Machine-learning estimates for possibly hypothetical materials (not simulated directly).

Within ML-DFT (r2SCAN), Cr<sub>3</sub>Ge deposited on ZnS(001) is found to have an interface energy of 1.66 J/m².